Q: What does ML-r2SCAN meta-GGA give for AcY5Zn2Ir14 [P4/mmm]?
A: The d(log moment)/d(log volume) is 5.1.

Q: What does ML-r2SCAN+U give for rhombohedral PtNiBr$_6$ [R-3]?
A: The d(log moment)/d(log volume) is 0.1.

Task: estimate the ML-r2SCAN meta-GGA result for LiCuMn5Te8 [P3m1].
Answer: d(log moment)/d(log volume) 0.4

Q: What does ML-r2SCAN meta-GGA give for Cu2MoO5 [C2/m]?
A: The d(log moment)/d(log volume) is 0.0.

Q: What does ML-r2SCAN meta-GGA give for rhombohedral CrV$_3$Ir$_2$ [R-3m]?
A: The d(log moment)/d(log volume) is 6.0.

Q: What does ML-r2SCAN meta-GGA give for Y3CuZn [Cmcm]?
A: The d(log moment)/d(log volume) is -0.2.

Task: estimate the ML-r2SCAN meta-GGA result for orthorhombic Cu$_3$BaSbO$_5$ [Immm].
Answer: d(log moment)/d(log volume) 0.1

Task: estimate the ML-r2SCAN+U result for monoclinic NiZnGe$_2$O$_6$ [C2/c].
Answer: d(log moment)/d(log volume) 0.0

Q: What does ML-r2SCAN+U+rVV10 give for hexagonal NiRbI$_3$ [P6$_3$/mmc]?
A: The d(log moment)/d(log volume) is 0.1.

Q: What does ML-r2SCAN meta-GGA give for tetragonal CuTi$_2$Co$_2$As$_2$O$_2$ [I-4m2]?
A: The d(log moment)/d(log volume) is 1.4.

Q: What does ML-r2SCAN meta-GGA give for tetragonal Fe$_2$V$_4$BaKP$_2$ [I4/mmm]?
A: The d(log moment)/d(log volume) is 1.1.

Q: What does ML-r2SCAN meta-GGA give for orthorhombic IrSn$_6$Co$_4$ [Pmmn]?
A: The d(log moment)/d(log volume) is 5.8.

Task: estimate the ML-r2SCAN meta-GGA result for orthorhombic MnBa$_2$Se$_3$F$_2$ [Pnma].
Answer: d(log moment)/d(log volume) 0.2

Task: estimate the ML-r2SCAN meta-GGA result for MgV28Zn5Ir7Pt37 [Pmmm].
Answer: d(log moment)/d(log volume) 3.5

Q: What does ML-r2SCAN+U give for tetragonal cobalt metaphosphate (CoP$_2$O$_6$) [P4$_2$/mnm]?
A: The d(log moment)/d(log volume) is 0.0.

Task: estimate the ML-r2SCAN meta-GGA result for cubic Mn$_{13}$Si$_3$ [Pm-3m].
Answer: d(log moment)/d(log volume) 1.4